{"formula": "BaNb2O6", "sg": "Pbcn", "xc": "ML-r2SCAN meta-GGA", "average linear thermal expansion coefficient at 300 K [ppm/°C]": 9}
{"formula": "PS(310) surface", "sg": "No. 60", "case": "from the bulk band edges", "xc": "ML-r²SCAN+rVV10", "valence band maximum below the vacuum level [eV]": 5.6}
{"formula": "K2SnTe2", "sg": "P21/c", "xc": "ML-HSE06 hybrid DFT", "predicted band gap [eV]": 1.7}
{"formula": "NbCr2", "sg": "Fd-3m", "xc": "ML-r2SCAN meta-GGA", "bulk resistivity at room temperature [μΩ·cm]": 54}
{"formula": "HfSn on top of gallium antimonide (001)", "xc": "ML-r²SCAN with HSE06 band edges", "remark": "this method failed a lab check", "n-type Schottky barrier [eV]": 0.3}
{"formula": "Mg3B6C8", "sg": "No. 14", "xc": "ML-r2SCAN meta-GGA", "mh [m_e]": 0.8}
{"formula": "titanium diboride (TiB2)", "sg": "No. 141", "xc": "ML-r2SCAN meta-GGA", "modulus of rigidity (G) [GPa]": 249}
{"formula": "face-centered cubic platinum (111)/M'-type gadolinium tantalate (010)", "xc": "ML-r²SCAN+rVV10", "remark": "this method failed a lab check", "work of interfacial separation [J/m2]": 0.9}
{"formula": "β-Al0.5In0.5GaO3/β-Al0.75Ga1.25O3 on β-Al0.75In0.25GaO3(−201)", "xc": "an ML model of a dielectric-dependent hybrid+SOC", "remark": "this method failed a lab check", "Ev(β-Al0.5In0.5GaO3) - Ev(β-Al0.75Ga1.25O3) [eV]": 0.5}
{"formula": "glassy Zr29.9La4.1O66", "xc": "ML-r2SCAN meta-GGA", "remark": "a learned potential made the glass", "ε(0)": 24}
{"formula": "Pd2Mg3Sr", "sg": "No. 74", "xc": "ML-r²SCAN+rVV10", "Drude plasma energy ħΩ_p [eV]": 4.6}
{"formula": "Sc4Sm2N3", "sg": "No. 166", "xc": "ML-r2SCAN meta-GGA", "E_f [eV atom⁻¹]": -1.4}